Estimated by a model fitted to DFT

With surrogate r2SCAN, we obtain for O_C with a neighbouring V_C carrying total charge 0 in SiC (3C) an energy barrier for diffusion (excluding formation) of 4.16 eV.